| formula | theory | remark | n-type SBH [eV] |
|---|---|---|---|
| ThNi$_{2}$ (0001) contact on BaS (100), lattice match 2 | ML-r2SCAN+rVV10 with HSE06 band edges | this method failed a lab check | 0.72 |
| YSb (100) contact on ferroelectric orthorhombic HfO$_{2}$ (100) | ML-r2SCAN+rVV10 with HSE06 band edges | this method failed a lab check | 1.57 |
| RuAl (111) contact on LuTaO$_{4}$ (010) | ML-r2SCAN+rVV10 with HSE06 band edges | this method failed a lab check | 1.16 |
| V$_{3}$Si (100) contact on CdP$_{2}$ (100) | ML-r2SCAN+rVV10 with HSE06 band edges | this method failed a lab check | 1.02 |
| La$_{10}$Si$_{8}$O$_{3}$ (10$\bar{1}$0) contact on La$_{2}$O$_{2}$S (0001) | ML-r2SCAN+rVV10 with HSE06 band edges | this method failed a lab check | 0.87 |
| P6/mmm LaGa2(0001) on R-3m Bi2Te2S(0001) | ML-r2SCAN+rVV10 with HSE06 band edges | this method failed a lab check | -0.87 |
| Fd-3m YRh2(100) on F-43m AlSb(110) | ML-r2SCAN+rVV10 with HSE06 band edges | this method failed a lab check | 1.03 |
| Pt (100) contact on LiH (100) | ML-r2SCAN+rVV10 with HSE06 band edges | this method failed a lab check | 0.84 |
| Ti$_{3}$SiC$_{2}$ (0001) contact on CsH (100) | ML-r2SCAN+rVV10 with HSE06 band edges | this method failed a lab check | 0.48 |
| Fm-3m Ir(110) on I-42d CuGaTe2(110) | ML-r2SCAN+rVV10 with HSE06 band edges | this method failed a lab check | 0.64 |
| hexagonal MnSb(10-10)/rhombohedral BaSnF6(11-20) | ML-r2SCAN+rVV10 with HSE06 band edges | this method failed a lab check | 1.13 |
| Ba$_{2}$Nb$_{5}$O$_{9}$ (001) contact on SiO$_{2}$ (100) (P4$_{1}$2$_{1}$2) | ML-r2SCAN+rVV10 with HSE06 band edges | this method failed a lab check | 2.66 |
| TiN (100) contact on Na$_{3}$OCl (110) | ML-r2SCAN+rVV10 with HSE06 band edges | this method failed a lab check | 1.38 |
| Cr$_{3}$C (010) contact on LiBr (100) | ML-r2SCAN+rVV10 with HSE06 band edges | this method failed a lab check | 1.85 |
| P63/mmc Ta2GaC(0001) on C2/c Ta2O5(100) | ML-r2SCAN+rVV10 with HSE06 band edges | this method failed a lab check | 0.65 |
| PtTe (0001) contact on AgScSe$_{2}$ (10$\bar{1}$0) | ML-r2SCAN+rVV10 with HSE06 band edges | this method failed a lab check | 0.66 |
| P63/mmc Ru(0001) on R-3c PrAlO3(10-14) | ML-r2SCAN+rVV10 with HSE06 band edges | this method failed a lab check; 4f levels left out | 1.78 |
| C2/c Cu6Sn5(100) on F-43m CuI(110) | ML-r2SCAN+rVV10 with HSE06 band edges | this method failed a lab check | 1.77 |
| Bi (0001) contact on MgO$_{2}$H$_{2}$ (0001) | ML-r2SCAN+rVV10 with HSE06 band edges | this method failed a lab check | 4.65 |
| MoSi$_{2}$ (001) contact on SrMg$_{2}$As$_{2}$ (10$\bar{1}$1) | ML-r2SCAN+rVV10 with HSE06 band edges | this method failed a lab check | 0.93 |
| Ni$_{2}$B (110) contact on tetragonal BaTiO$_{3}$ (110) | ML-r2SCAN+rVV10 with HSE06 band edges | this method failed a lab check | 0.13 |
| Mg (10$\bar{1}$1) contact on GdAlO$_{3}$ (110) | ML-r2SCAN+rVV10 with HSE06 band edges | this method failed a lab check; 4f levels left out | 2.24 |
| P4/mmm MnPt(110) on Ibam SiS2(010) | ML-r2SCAN+rVV10 with HSE06 band edges | this method failed a lab check | 1.65 |
| tetragonal MoO$_{2}$ (100) contact on SrCaSi (001) | ML-r2SCAN+rVV10 with HSE06 band edges | this method failed a lab check | 0.70 |
| Pnnm NiSb2(010) on P42/mnm GeO2(110), fit 2 | ML-r2SCAN+rVV10 with HSE06 band edges | this method failed a lab check | 0.47 |
| Cmcm YSi(001) on Fm-3m GeTe(110) | ML-r2SCAN+rVV10 with HSE06 band edges | this method failed a lab check | 0.28 |
| Al (100) contact on NaCl (100) | ML-r2SCAN+rVV10 with HSE06 band edges | this method failed a lab check | 3.05 |
| TaNi$_{2}$ (110) contact on tetragonal BaTiO$_{3}$ (100) | ML-r2SCAN+rVV10 with HSE06 band edges | this method failed a lab check | 0.21 |
| HoAs (100) contact on Cu$_{2}$CdGeTe$_{4}$ (001) | ML-r2SCAN+rVV10 with HSE06 band edges | this method failed a lab check; 4f levels left out | 0.18 |
| Ta (100) contact on MgGeAs$_{2}$ (001) | ML-r2SCAN+rVV10 with HSE06 band edges | this method failed a lab check | 0.86 |
| TaO$_{2}$ (100) contact on cubic CsPbBr$_{3}$ (100) | ML-r2SCAN+rVV10 with HSE06 band edges | this method failed a lab check | -0.15 |
| V$_{3}$B$_{2}$ (100) contact on cubic GaN (111)A | ML-r2SCAN+rVV10 with HSE06 band edges | this method failed a lab check | 0.90 |